Surrogate-model predictions for known or invented materials.

Q: What does ML-r²SCAN+rVV10 with HSE06 band edges give for the orthorhombic ZnAs(010)/hexagonal MoSe2(0001) heterojunction?
A: The valence band discontinuity ΔEv (positive if higher in the film) is 0.43 eV.

Q: What does ML-r²SCAN+rVV10 with HSE06 band edges give for R-3m Ca2PI(10-14) on Pnma SrHfO3(010)?
A: The valence band discontinuity ΔEv (positive if higher in the film) is 3.18 eV.

Task: estimate the ML-r²SCAN+rVV10 with HSE06 band edges result for the tetragonal CaHI(001)/cubic SiC2N4(111) heterojunction.
Answer: valence band discontinuity ΔEv (positive if higher in the film) -0.15 eV

Task: estimate the ML-r²SCAN+rVV10 with HSE06 band edges result for the cubic ZnTe(100)/tetragonal LaCuOS(001) heterojunction.
Answer: valence band discontinuity ΔEv (positive if higher in the film) 0.11 eV

Q: What does ML-r²SCAN+rVV10 with HSE06 band edges give for the trigonal Ge2Sb2Te5(0001)/zinc-blende BN(110) heterojunction?
A: The valence band discontinuity ΔEv (positive if higher in the film) is 3.34 eV.

Q: What does ML-r²SCAN+rVV10 with HSE06 band edges give for the cubic NaF(100)/tetragonal CuGaS2(110) heterojunction?
A: The valence band discontinuity ΔEv (positive if higher in the film) is -4.22 eV.

Task: estimate the ML-r²SCAN+rVV10 with HSE06 band edges result for Pnma CaTiO3(010) on P63/mmc WSe2(0001).
Answer: valence band discontinuity ΔEv (positive if higher in the film) -1.89 eV

Task: estimate the ML-r²SCAN+rVV10 with HSE06 band edges result for P63/mmc WS2(0001) on P21/m TiS3(001).
Answer: valence band discontinuity ΔEv (positive if higher in the film) 0.35 eV